* monoclinic Al8IrSi2 [#12]: ML-r²SCAN abs. cross section per particle volume (small sphere in water, 400–700 nm) 7.90 μm²/μm³
* trigonal RuRh2Ga3 [#164]: ML-r²SCAN abs. cross section per particle volume (small sphere in water, 400–700 nm) 14.9 μm²/μm³